At the ML-HSE06+SOC level, the In₀.₈₁₂₅Ga₀.₁₈₇₅As₀.₉₃₇₅Sb₀.₀₆₂₅/AlSb interface on AlAs₀.₆₈₇₅Sb₀.₃₁₂₅(110) (remark: this method failed a lab check) shows a valence-band edge of In₀.₈₁₂₅Ga₀.₁₈₇₅As₀.₉₃₇₅Sb₀.₀₆₂₅ above that of AlSb of -0.28 eV.
At the ML-HSE06+SOC level, the SiGe (Ge content 62.5%)/SiGe (Ge content 96.875%) interface on InP(001) (remark: this method failed a lab check) shows a valence-band edge of Si₀.₃₇₅Ge₀.₆₂₅ above that of Si₀.₀₃₁₂₅Ge₀.₉₆₈₇₅ of -0.19 eV.